Neural-network predictions for materials that may not exist (not first-principles results).

ML-r²SCAN run on monoclinic Cu₂Ac₂O₅ (C2/m), evaluated at temperature T = 300 K finished: lattice thermal conductivity of a polycrystal with 100 nm grains = 3.18 W/m-K
ML-r2SCAN+U run on orthorhombic NiTi(PO₄)₂ (C222), evaluated at temperature T = 300 K finished: lattice thermal conductivity of a polycrystal with 100 nm grains = 3.62 W/m-K
ML-r²SCAN run on orthorhombic ordered AlGaTe₁.₅Se₁.₅ (Pmmn), evaluated at temperature T = 300 K finished: lattice thermal conductivity of a polycrystal with 100 nm grains = 1.84 W/m-K
ML-r²SCAN run on Ba7Ti(BO3)6 (R-3), at 300 K finished: lattice thermal conductivity of a polycrystal with 100 nm grains = 0.96 W/m-K
ML-r²SCAN run on BaCa2Mg12O15 (P63/m), at 300 K finished: lattice thermal conductivity of a polycrystal with 100 nm grains = 4.6 W/m-K
ML-r2SCAN+U run on orthorhombic Ba₄Ti₆V₃Zn₂O₂₀ (Pbcn), evaluated at temperature T = 300 K finished: lattice thermal conductivity of a polycrystal with 100 nm grains = 2.65 W/m-K
ML-r2SCAN+rVV10 run on trigonal Sc₂Po₃ (P-31c), evaluated at temperature T = 300 K finished: lattice thermal conductivity of a polycrystal with 100 nm grains = 1.70 W/m-K
ML-r2SCAN+rVV10 run on monoclinic K₂Ti₂Tl₄Ge₄O₁₅ (C2), evaluated at temperature T = 300 K finished: lattice thermal conductivity of a polycrystal with 100 nm grains = 0.65 W/m-K
ML-r²SCAN run on monoclinic KLaO₂ (P2₁/c), evaluated at temperature T = 300 K finished: lattice thermal conductivity of a polycrystal with 100 nm grains = 2.03 W/m-K
ML-r²SCAN run on orthorhombic Ba₂InBO₅ (Ima2), evaluated at temperature T = 300 K finished: lattice thermal conductivity of a polycrystal with 100 nm grains = 1.57 W/m-K
ML-r²SCAN run on monoclinic Ba₂Zr₃O₈ (C2/m), evaluated at temperature T = 300 K finished: lattice thermal conductivity of a polycrystal with 100 nm grains = 3.19 W/m-K
ML-r²SCAN run on orthorhombic silver(I) arsenate (Pmn2₁), evaluated at temperature T = 300 K finished: lattice thermal conductivity of a polycrystal with 100 nm grains = 0.67 W/m-K
ML-r2SCAN+rVV10 run on monoclinic LiGe₂SbSe₆ (C2/c), evaluated at temperature T = 300 K finished: lattice thermal conductivity of a polycrystal with 100 nm grains = 0.65 W/m-K
ML-r2SCAN+U run on alpha-sodium cobalt phosphate, evaluated at temperature T = 300 K finished: lattice thermal conductivity of a polycrystal with 100 nm grains = 2.39 W/m-K
ML-r²SCAN run on InGeSiP (Cc), at 300 K finished: lattice thermal conductivity of a polycrystal with 100 nm grains = 7.1 W/m-K
ML-r²SCAN run on monoclinic Mg₃IrO₆ (P2₁/c), evaluated at temperature T = 300 K finished: lattice thermal conductivity of a polycrystal with 100 nm grains = 2.85 W/m-K
ML-r²SCAN run on SrIn2P2 (P63/mmc), at 300 K finished: lattice thermal conductivity of a polycrystal with 100 nm grains = 4.18 W/m-K
ML-r²SCAN run on triclinic Th₃GaCrS₇ (P1), evaluated at temperature T = 300 K finished: lattice thermal conductivity of a polycrystal with 100 nm grains = 0.84 W/m-K
ML-r²SCAN run on tetragonal Na₂RhF₆ (P4₂/mnm), evaluated at temperature T = 300 K finished: lattice thermal conductivity of a polycrystal with 100 nm grains = 1.70 W/m-K
ML-r²SCAN run on orthorhombic CuMgO₂ (Cmme), evaluated at temperature T = 300 K finished: lattice thermal conductivity of a polycrystal with 100 nm grains = 11.2 W/m-K
ML-r2SCAN+U run on monoclinic Zr(SO₃)₂ (P2₁/c), evaluated at temperature T = 300 K finished: lattice thermal conductivity of a polycrystal with 100 nm grains = 1.12 W/m-K
ML-r2SCAN+rVV10 run on tetragonal ordered Sr₀.₈Ca₀.₂Te (I4/mmm), evaluated at temperature T = 300 K finished: lattice thermal conductivity of a polycrystal with 100 nm grains = 4.7 W/m-K
ML-r2SCAN+U run on hexagonal K₂AlF₆ (P-62m), evaluated at temperature T = 300 K finished: lattice thermal conductivity of a polycrystal with 100 nm grains = 1.34 W/m-K
ML-r²SCAN run on monoclinic BaCd(PO₄)F (Cc), evaluated at temperature T = 300 K finished: lattice thermal conductivity of a polycrystal with 100 nm grains = 1.00 W/m-K